* Ir2Si on ZnO(000-1): ML-r²SCAN with HSE06 band edges (remark: this method failed a lab check) n-type Schottky barrier 0.1 eV
* NaNbS2 (P63/mmc), interstitial Li: an ML model of the study of a defect (r²SCAN+rVV10, against HSE06's band edges) (remark: further charges may be stable) defect formation energy E_f (EF at midgap, most favorable chemical potentials) 1.5 eV
* Zr26Pt21Mn5Sn26 (R3): ML-DFT-r2SCAN shear modulus 60 GPa
* Ra2FeNpO6 (I4/mmm), at 300 K: ML-r²SCAN+U κ_lat without phonon-isotope scattering 4 W/(m·K)
* single-layer GaS in contact with TaN(110): ML-r²SCAN+rVV10 Wad (unrelaxed) 2.8 J/m²
* TlLi3Hf4O10 (C2/m): ML-r²SCAN+rVV10 ΔHf -3.1 eV/atom
* interface between amorphous Ba0.2Hg0.8O and GaN: ML-r²SCAN with hybrid band edges (remark: a learned potential made the glass; this method failed a lab check) conduction band discontinuity (Hg0.8Ba0.2O1 relative to GaN) -0.4 eV
* Ac3AgC(111) surface (Pm-3m): ML-r²SCAN+rVV10 surface energy 0.8 J/m²
* PdCu3/AlGaSb2(110) stack: ML-r²SCAN with HSE06 band edges (remark: this method failed a lab check) n-type Schottky barrier 0.4 eV
* tetragonal CaMoO4(001) grown on rhombohedral CuGaO2(01-12): ML-r²SCAN+rVV10 (remark: this method failed a lab check) interfacial work of separation 1.0 J/m²
* Na2CdSnS4 (I-4): ML-HSEsol (remark: without LO-TO splitting) highest Γ-point phonon frequency 352 1/cm
* LuAG (LuAG), H_i center: an ML model of the study of a defect (r²SCAN, against HSE06's band edges) (remark: further charges may be stable) defect formation energy E_f (EF at midgap, most favorable chemical potentials) 1.4 eV